Estimates for ideal, clean interfaces

Calculations on a ZrAl<sub>3</sub>(001)/YSe(100) stack with ML-estimated r²SCAN+rVV10 yield a work of separation of 1.9 J m-2.
Calculations on a CuInTe<sub>2</sub>(110)/BaF<sub>2</sub>(110) stack with ML-estimated r²SCAN+rVV10 yield a work of separation of 0.5 J m-2.
With ML-estimated r²SCAN+rVV10, we obtain for a Be(0001)/RbLuSe<sub>2</sub>(0001) stack (remark: this method failed a lab check: work of separation) a work of separation of 0.5 J m-2.
Calculations on Be(0001) in contact with LiCl(110) with ML-estimated r²SCAN+rVV10 (remark: this method failed a lab check: a work of adhesion's change between two substrates) yield a work of separation of 0.3 J m-2.